ML-r2SCAN+rVV10 with HSE06 band edges gives Fm-3m K2O(111) on F-43m ScNiSb(110) a valence band offset (film relative to the substrate) of -1.01 eV.
ML-r2SCAN+rVV10 with HSE06 band edges predicts that Ia-3 Dy2O3(110) on Pa-3 MgTe2(100) (remark: 4f levels left out) has a valence band offset (film relative to the substrate) of -2.19 eV.
ML-r2SCAN+rVV10 with HSE06 band edges predicts that a RbCaF3(110)/InAs(110) stack, fit 2 has a valence band offset (film relative to the substrate) of -5.51 eV.
ML-r2SCAN+rVV10 with HSE06 band edges gives Pnma YF3(010) on P63/mmc InGaO3(0001) a valence band offset (film relative to the substrate) of -2.61 eV.
ML-r2SCAN+rVV10 with HSE06 band edges gives P-4m2 InGaP2(001) [zincblende (100)] on Pm-3m BaSnO3(100) a valence band offset (film relative to the substrate) of 1.84 eV.
ML-r2SCAN+rVV10 with HSE06 band edges predicts that R-3c AlF3(10-14) on P21/c ZrO2(110) has a valence band offset (film relative to the substrate) of -3.63 eV.
ML-r2SCAN+rVV10 with HSE06 band edges predicts that R-3c AlF3(01-12) on Pnma MoO3(100) has a valence band offset (film relative to the substrate) of -2.77 eV.
ML-r2SCAN+rVV10 with HSE06 band edges gives a Li2O(111)/BiNbO4(010) stack a valence band offset (film relative to the substrate) of 0.52 eV.
ML-r2SCAN+rVV10 with HSE06 band edges predicts that a SnS2(0001)/ThOS(001) stack has a valence band offset (film relative to the substrate) of -0.72 eV.
ML-r2SCAN+rVV10 with HSE06 band edges gives R-3m Ba2PCl(10-14) on Pmn21 Cu2MgSiSe4(010) a valence band offset (film relative to the substrate) of 0.75 eV.
ML-r2SCAN+rVV10 with HSE06 band edges gives a Ca2Al2O5(010)/RbLuSe2(10-14) stack a valence band offset (film relative to the substrate) of -2.05 eV.
ML-r2SCAN+rVV10 with HSE06 band edges gives a ferroelectric orthorhombic HfO2(100)/ThCu2P2(0001) stack a valence band offset (film relative to the substrate) of -3.95 eV.